compound  symmetry  method  result
Ba<sub>3</sub>Ti<sub>2</sub>Sn<sub>3</sub>Te<sub>4</sub>F<sub>28</sub>  Pm  ML-r²SCAN  electron–LO-phonon coupling constant α<sub>e</sub> 15
Hf<sub>3</sub>TiSn<sub>4</sub>O<sub>16</sub>  R-3m  ML-r²SCAN  volume 12 Å³ per atom